These calculated values have been blurred a little, so none is exact.

In the approximate dielectric-dependent hybrid + SOC description of Pb0.5Sr0.5SnO3/SrZrO3 grown on Sr0.5Pb0.5SnO3(001), the VBM of the first layer relative to the second layer is 1.00 eV.
Using approximate hybrid DFT (HSE06), we find that the ΔE_seg (bulk Si → interface) for the Ge/Si(110) heterostructure with an interfacial Ge or Si atom replaced by C (1.59 × 10¹⁴ atoms per square centimeter) is -0.05 eV.
In the case of the O-S pair (O_C–S_C) in C (Fd-3m, #227) (remark: O_C–S_C(-2) has rearranged away from the named sites), the binding energy ((O_C–S_C)′′ formed from O_C′′ + S_C^{×}, energy released on pairing) from approximate DFT (r2SCAN) is 5.99 eV.
For the binding energy (neutral defects, energy released on pairing) for C on Al's site next to interstitial H in alpha-Al2O3 (R-3c), the approximate hybrid DFT (HSE06) value is 5.11 eV.
For bcc W(110) on cubic ScPtSb(110) (remark: this method failed a lab check: work of separation), we find the approximate r2SCAN+rVV10 ideal work of separation to be 3.36 J/m².
With exchange and correlation described by approximate r2SCAN+rVV10, the unrelaxed work of adhesion for 1L phosphorene supported on Pt3Sn(111) (remark: the sheet didn't stay whole) is about 2.5 J/m².
